Approximate values from a learned model for possibly hypothetical materials (not simulated directly):

Pb₄OBr (space group P3̄m1, No. 164), (011̄2) slab by ML-DFT-r2SCAN -> surface energy 0.19 J/m²
glassy Hf-Sr-O-N (cation ratio Hf:Sr = 59:41, N/(N+O) = 0.1) by ML-r²SCAN with HSE06's shift (remark: a learned potential made the glass; this method failed a lab check) -> estimated Tauc gap 4.31 eV